| formula | functional | remark | result |
|---|---|---|---|
| In0.9375Ga0.0625P/In0.5Al0.5As0.0625P0.9375 on GaAs0.25Sb0.75(001) | ML-HSE06 + SOC | this method failed a lab check | barrier height for electrons going from In0.9375Ga0.0625P to In0.5Al0.5As0.0625P0.9375 0.4 eV |
| junction between Cd0.8125Zn0.1875Te and MgTe on CdTe(110) | ML-HSE06 + SOC | this method failed a lab check | barrier height for electrons going from Zn0.1875Cd0.8125Te to MgTe 0.9 eV |
| junction between Ga0.375Al0.625N and In0.0625Al0.625Ga0.3125N on GaN(10−10) | ML-HSE06 + SOC | this method failed a lab check | barrier height for electrons going from Al0.625Ga0.375N to In0.0625Al0.625Ga0.3125N -0.2 eV |
| junction between AlP0.9375As0.0625 and In0.25Al0.75As0.75P0.25 on Ge(110) | ML-HSE06 + SOC | this method failed a lab check | barrier height for electrons going from AlAs0.0625P0.9375 to In0.25Al0.75As0.75P0.25 0.3 eV |
| junction between Ga0.8125Al0.1875As and In0.25Al0.0625Ga0.6875As on In0.75Al0.25As(001) | ML-HSE06 + SOC | this method failed a lab check | barrier height for electrons going from Al0.1875Ga0.8125As to In0.25Al0.0625Ga0.6875As -0.2 eV |
| junction between In0.125Al0.625Ga0.25N and In0.1875Al0.5Ga0.3125N on AlN(0001) | ML-HSE06 + SOC | this method failed a lab check | barrier height for electrons going from In0.125Al0.625Ga0.25N to In0.1875Al0.5Ga0.3125N -0.3 eV |
| junction between In0.4375Ga0.5625As0.3125Sb0.6875 and GaSb0.75P0.25 on ZnTe(001) | ML-HSE06 + SOC | this method failed a lab check | barrier height for electrons going from In0.4375Ga0.5625As0.3125Sb0.6875 to GaP0.25Sb0.75 0.2 eV |
| junction between Ga0.5625Al0.4375N and In0.25Al0.4375Ga0.3125N on GaN(0001) | ML-HSE06 + SOC | this method failed a lab check | barrier height for electrons going from Al0.4375Ga0.5625N to In0.25Al0.4375Ga0.3125N -0.7 eV |